Neural-network predictions (not first-principles results):

formula & symmetry & system & theory & remark & result \\
\hline
B in the Au matrix (T = 900 K) & - & - & ML-r2SCAN & - & intergranular segregation free energy -0.21 eV \\
a-SiO2/a-HfO2 (oxide layer: 75% Sr + 25% La) & - & - & ML-r2SCAN & a learned potential made the glass; this method failed a lab check; the HfO2 is largely crystalline & shift in threshold voltage -1.059 V \\
orthorhombic HfTi2N3 & Immm, #71 & - & ML-r2SCAN & - & bulk resistivity at room temperature 22.7 μΩ·cm \\
orthorhombic Li3Ge10Sb3Te4S22 & Pnma, #62 & (001) face, from the bulk band edges & ML-r2SCAN+rVV10 & - & VBM depth below vacuum 5.87 eV \\
AlTl2InPt4 & P-43m & (210) surface & ML-r2SCAN & - & E_vac − EF 4.30 eV \\
triclinic C16H14N2OS & P1, #1 & - & ML-HSE06 & - & estimated band gap Eg 3.58 eV \\
PbHfO3–NaTaO3 heterointerface (substrate: KTaO3(001)) & - & - & an ML model of a dielectric-dependent hybrid + spin-orbit coupling & this method failed a lab check & CBM of the second layer relative to the first layer 0.16 eV \\
hexagonal Ta5N6(10-10) contact to cubic BaTe(100) & - & - & ML-r2SCAN+rVV10 with HSE06 band edges & this method failed a lab check & φBn 0.25 eV \\